Machine-learning estimates, not calculations

CuAu-I ordered InGaAs2 (P-4m2), nearest-neighbor pair of a vacant Ga site and substitutional Hf on the In sublattice, an ordered alloy / estimated HSE06 / binding energy (positive if they attract) (between neutral defects) 1.04 eV
YOF (R-3m), migration of interstitial Cd, rhombohedral, charge 0 / estimated r2SCAN / migration energy 1.37 eV
rutile GeO2, complex of Mo in place of one Ge atom and Si replacing a Ge atom / ML-estimated HSE06 / fixed-charge binding energy for Mo_Ge(0) + Si_Ge(0) → Mo_Ge–Si_Ge(0) 0.1 eV
A-La2O3, single Mn atom replacing La as a nearest neighbour of C at a site normally held by La / ML-predicted HSE06 (remark: shallow levels aren't counted) / +4/+3 level, VBM-referenced 0.27 eV
rutile SnO2, Ge at a site normally held by Sn and a single Sn vacancy side by side / ML-predicted HSE06 (remark: shallow levels aren't counted) / E(-1/-3) − E_VBM 2.28 eV
α-Al2O3 (R-3c), one I atom in place of a host O atom with the O interstitial as its nearest neighbour / estimated HSE06 / binding energy (positive if they attract) (Fermi level at the conduction band's bottom) 0.52 eV
Ag (Fm-3m), vacancy-mediated Pd_Ag (V_Ag partner), fcc / ML-r2SCAN / hopping barrier for long-range diffusion 0.72 eV
monoclinic ZrO2, Ge on the Zr sublattice as a nearest neighbour of the N_i defect / ML-HSE06 / fixed-charge binding energy for Ge_Zr(0) + N_i(-2) → Ge_Zr–N_i(-2) 0.74 eV
InGaZnO4 (P2/m), Mg_Zn-N_i complex, an ordered alloy / ML-estimated HSE06 / complex binding energy for total charge +3 0 eV
cubic Sc2O3 (Ia-3), complex of As on the Sc site and a V_O vacancy / estimated HSE06 / binding energy (positive if they attract) (As_Sc(0) + v_O(0) → As_Sc–v_O(0)) 1.61 eV
zinc-blende GaAs, complex of W substituting for Ga and B occupying one Ga site at nearest-neighbour separation / surrogate HSE06 / neutral binding energy 0.06 eV
zinc-blende ZnSe (F-43m), Li_Zn-F_i pair / ML-estimated HSE06 / pair binding energy (Li_Zn(-1) + F_i(0) → Li_Zn–F_i(-1)) 0.42 eV
wurtzite BeO (P63mc), nearest-neighbour pair of the Cu interstitial and the Y-on-Be substitution / ML-predicted HSE06 / binding energy (positive if they attract) (Fermi level at mid-gap) -0.36 eV
wurtzite GaN (P63mc), first-neighbour pair formed by the Cd-on-Ga substitution and a single Zr atom replacing Ga / ML-HSE06 / binding energy (positive if they attract) (Cd_Ga(-1) + Zr_Ga(+1) → Cd_Ga–Zr_Ga(0)) 0.57 eV
h-BN, Hf_B-Li_i complex / ML-predicted HSE06 / complex binding energy with E_F at mid-gap -0.17 eV
HfZrO4 (Pc), nearest-neighbour configuration of the I-on-O substitution and La at a site normally held by Hf, an ordered alloy / ML-estimated HSE06 / pair binding energy (I_O(+1) + La_Hf(-1) → I_O–La_Hf(0)) 0.55 eV
orthorhombic Si2N2O, Nb substituting for Si as a nearest neighbour of the Li_i defect / estimated HSE06 / binding energy (positive if they attract) (Nb_Si(-1) + Li_i(-1) → Nb_Si–Li_i(-2)) 0.12 eV
Cu2O, Be atom at an interstitial site, q = +2, cuprite / estimated r2SCAN / migration barrier 0.6 eV
zinc-blende InP (F-43m), complex of Ca substituting for In and Li in place of one In atom / ML-estimated HSE06 / binding energy (positive if they attract) (Ca_In(-1) + Li_In(0) + h⁺ → Ca_In–Li_In(0)) 0.52 eV
rock-salt MgO, yttrium substituting for magnesium beside substitutional carbon on the magnesium sublattice / ML-HSE06 (remark: shallow levels aren't counted) / ε(+1/0) above the valence band maximum 5.07 eV
4H-SiC (P63mc), nearest-neighbour pair of a single Na atom replacing C and interstitial N / surrogate HSE06 (remark: shallow levels aren't counted) / transition level for -1/-2 relative to the VBM 2.75 eV
Ge-I, Bi_Ge-V_Ge pair / estimated HSE06 (remark: shallow levels aren't counted) / ε(-1/-2) above the valence band maximum 0.42 eV
beta-Ga2O3 (C2/m), first-neighbour pair formed by Ag substituting for Ga and the Li_i defect / surrogate HSE06 (remark: shallow levels aren't counted) / transition level above valence band (+1/0) 1.1 eV
monoclinic HfO2, Cu_Hf-N_i complex / surrogate HSE06 / complex binding energy for total charge +1 2.36 eV